Surrogate-model predictions

ML-HSE06 run on wurtzite AlN, C_Al-W_Al pair (remark: shallow levels aren't counted) finished: (0/-1) level measured from the valence band maximum = 4.24 eV
ML-HSE06 run on wurtzite GaN, gallium vacancy beside a K_Ga substitution (remark: shallow levels aren't counted) finished: ε(0/-1) above the valence band maximum = 1.58 eV
ML-predicted HSE06 run on rutile GeO2, complex of Al in place of one Ge atom and Mg in place of one Ge atom (remark: shallow levels aren't counted) finished: energy of the +1/0 transition above the valence band top = 0.15 eV
ML-HSE06 run on 4H-SiC, Al on C's site next to Ta on C's site (remark: shallow levels aren't counted) finished: location of ε(+2/+1) above the valence band edge = 0.76 eV
surrogate HSE06 run on α-Al2O3, Ca_Al-Fe_Al complex (remark: shallow levels aren't counted) finished: ε(0/-1) above the valence band maximum = 1.76 eV
ML-HSE06 run on Hf0.5Zr0.5O2 in hafnia's polar orthorhombic form, with Hf and Zr in alternate (001) planes, nearest-neighbor pair of indium in place of one hafnium atom and gallium at a hafnium site (remark: shallow levels aren't counted) finished: transition level for +1/0 relative to the VBM = 0.58 eV
surrogate HSE06 run on CuAu-I ordered InGaAs2 (space group P-4m2), P at a site normally held by As paired with a single Li atom replacing Ga at nearest-neighbour distance, an ordered alloy (remark: shallow levels aren't counted) finished: 0/-1 thermodynamic level (from VBM) = 0.16 eV
estimated HSE06 run on monoclinic HfO2, Cu_i interstitial beside Be replacing a Hf atom (remark: shallow levels aren't counted) finished: E(-1/-3) − E_VBM = 5.4 eV
ML-estimated HSE06 run on zinc-blende ZnSe, substitutional C on the Zn sublattice next to Mg replacing a Zn atom (remark: shallow levels aren't counted) finished: thermodynamic charge transition level (0/-2) from the valence band = 2.21 eV
ML-estimated HSE06 run on diamond-cubic Ge (space group Fd-3m), Ag_Ge-S_Ge complex (remark: shallow levels aren't counted) finished: energy of the +1/0 transition above the valence band top = 0.15 eV
surrogate HSE06 run on InGaZnO4 (space group P2/m), Fe atom occupying a Ga site paired with an extra, interstitial F atom, an ordered alloy (remark: shallow levels aren't counted) finished: E(+1/0) − E_VBM = 0.31 eV
estimated HSE06 run on c-BN, Y on B's site next to Zn on B's site (remark: shallow levels aren't counted) finished: ε(0/-1) above the valence band maximum = 1.63 eV
ML-HSE06 run on zinc-blende GaP (space group F-43m), Nb on Ga's site next to Si on P's site (remark: shallow levels aren't counted) finished: 0/-1 ionization level above the VBM = 1.62 eV
surrogate HSE06 run on zinc-blende SiGe (space group F-43m), Ca-on-Si substitution directly beside one B atom in place of a host Ge atom, an ordered alloy (remark: shallow levels aren't counted) finished: thermodynamic -2/-3 level above the valence band = 1.06 eV
ML-HSE06 run on C (space group Fd-3m), B_C substitution next to interstitial F (remark: shallow levels aren't counted) finished: -1/-2 ionization level above the VBM = 1.68 eV
surrogate HSE06 run on m-ZrO2, Nb on Zr's site next to Re on Zr's site (remark: shallow levels aren't counted) finished: +4/+3 charge-state transition energy above the VBM = 2.07 eV
ML-predicted HSE06 run on diamond cubic Si (space group Fd-3m), vacancy of Si next to interstitial Fe (remark: shallow levels aren't counted) finished: thermodynamic -1/-2 level above the valence band = 1.1 eV
estimated HSE06 run on wurtzite ZnO (space group P63mc), one Re atom in place of a host Zn atom paired with As substituting for O at nearest-neighbour distance (remark: shallow levels aren't counted) finished: ε(+1/0) above the valence band maximum = 2.52 eV
estimated HSE06 run on cuprite (Cu2O), B_Cu-Li_Cu pair (remark: shallow levels aren't counted) finished: transition level for +1/0 relative to the VBM = 1.34 eV
surrogate HSE06 run on anatase TiO2, Ge_Ti-Mg_Ti complex (remark: shallow levels aren't counted) finished: thermodynamic charge transition level (0/-2) from the valence band = 1.22 eV
ML-HSE06 run on orthorhombic Si2N2O, 1NN complex of the F_i defect with As on the N sublattice (remark: shallow levels aren't counted) finished: -1/-3 level, VBM-referenced = 6 eV
ML-predicted HSE06 run on β-Si3N4 (space group P63/m), Al at a site normally held by Si and a single Sn atom replacing Si side by side (remark: shallow levels aren't counted) finished: (0/-1) level measured from the valence band maximum = 0.68 eV
ML-HSE06 run on rutile SnO2 (space group P42/mnm), C at a site normally held by O next to Cl occupying one O site (remark: shallow levels aren't counted) finished: +3/0 charge-state transition energy above the VBM = 2.21 eV
estimated HSE06 run on cubic InP (space group F-43m), In vacancy beside As in place of one In atom (remark: shallow levels aren't counted) finished: (+1/0) level measured from the valence band maximum = 0.26 eV